Note: every value here is a machine-learned estimate of the named method's result; none was calculated or measured. Some random noise has been added.

The interfacial segregation energy (energy at the preferred interface site, taking the semiconductor interior as zero) for the Hf/Ge(001) interface with Zn occupying one Ge site (remark: an idealized interface), according to ML-predicted r2SCAN, is -1.4 eV.
Density functional theory with ML-predicted r2SCAN puts the interfacial segregation energy for a single vanadium interstitial at an interface site in the W5Si3 (W5Si3 type)/Si(111) stack (remark: an idealized interface) at -2.27 eV.
Question: For amorphous TiO2 on Si(001) with a substitutional B atom at the interface (remark: an idealized interface; a learned potential made the glass), what is the segregation energy (minimum dopant energy over interface sites minus its energy within the semiconductor) in ML-predicted r2SCAN? Answer: -0.2 eV.
Going by ML-predicted r2SCAN, the segregation energy (energy change on moving the dopant from inside the semiconductor to its most stable interface site) for the H interstitial at the plane of contact between RuO2 and Si(001) (remark: an idealized interface) should be about -1.3 eV.
The table lists the ML-predicted r2SCAN interface segregation energy (referenced to the dopant inside the semiconductor, negative if the best interface site attracts it) for C on a host lattice site sitting between the Co (hcp) film and the Si(001) surface (remark: an idealized interface) as about -0.7 eV.
For a single N interstitial at the interface of PdGe (MnP type) on Si(001) (remark: an idealized interface), the ML-predicted r2SCAN best-site segregation energy (interface minus semiconductor interior) is -0.69 eV.
In the case of substitutional B on the Si site in the interfacial region of Hf5Ge3 (Mn5Si3 type)/Si(001) (remark: an idealized interface), the bulk-to-interface transfer energy (dopant energy at the best interface site minus that in the semiconductor) from ML-predicted r2SCAN is -1.0 eV.
In ML-predicted r2SCAN, the interfacial segregation energy (energy at the preferred interface site, taking the semiconductor interior as zero) associated with the Cu interstitial at the Hf5Ge3/Si(001) interface (remark: an idealized interface) is -1.7 eV.
System: the Nb_i defect at the buried interface of amorphous Si0.6Ca0.4O1.16N0.29-covered SiGe(001) (remark: an idealized interface; a learned potential made the glass); functional: ML-predicted r2SCAN; segregation energy (best interface site versus semiconductor bulk, negative values favour pile-up): -1.9 eV.
ML-predicted r2SCAN predicts the interfacial dopant segregation energy for the Ge_Si substitutional defect at the boundary between Si(110) and a film of Sb (remark: an idealized interface) to be 0.3 eV.
Here the interface segregation energy for substitutional Al on the Si site placed at the Fe3Si (D03)-on-Si(111) interface (remark: an idealized interface) is given by ML-predicted r2SCAN as -1.56 eV.
For the bulk-to-interface transfer energy (dopant energy at the best interface site minus that in the semiconductor) for the amorphous Al0.6Ti0.4O1.7/Si(001) heterointerface hosting Ga at a site normally held by Si (remark: an idealized interface; a learned potential made the glass), the ML-predicted r2SCAN value is 0.23 eV.
The interface segregation energy (lowest-energy interface site minus semiconductor bulk site) for the Ni_i defect at the interface of Ag3Sb on Si(111) (remark: an idealized interface), according to ML-predicted r2SCAN, is about -0.94 eV.
